# Surrogate-model predictions for possibly hypothetical materials

Compound; Space group; System; Functional; Remark; Result
(40-1) monoclinic BiAuEuCa surface; C2; -; ML-r2SCAN+rVV10; -; E_surf 0.8 J m⁻²
tetragonal UBaK2F8; I-4m2; -; ML-r2SCAN+U; -; effective mass of electrons 33 mₑ
single-layer ZrS2 supported on As(0001); -; -; ML-r2SCAN+rVV10 with HSE06 band edges; this method failed a lab check; Schottky barrier Φn 0.3 eV
cubic TlCl(100)/tetragonal CaCrO4(100); -; -; ML-r2SCAN+rVV10 with HSE06 band edges; -; ΔEv (TlCl relative to CaCrO4) 2.8 eV
monoclinic Ag5NiIn5Al4Sc4; C2/m; -; ML-PBEsol; -; ρ(300 K) 27 μΩ-cm
ZnCO3; R-3c; Li on Zn's site, in the growth that favours it most; ML-r2SCAN with HSE06 band edges; further charges may be stable; E_form (EF at midgap) -0.6 eV
Ir(001) on LiTaO3(10−10) (lithium niobate structure); -; -; ML-r2SCAN+rVV10 with HSE06 band edges; -; Schottky barrier Φn 1.9 eV
GaP0.125As0.875/Al0.75Ga0.25As0.5625P0.4375 heterojunction on a (110) GaAs substrate; -; -; ML-HSE06+SOC; this method failed a lab check; ΔEv (GaAs0.875P0.125 relative to Al0.75Ga0.25As0.5625P0.4375) 0.5 eV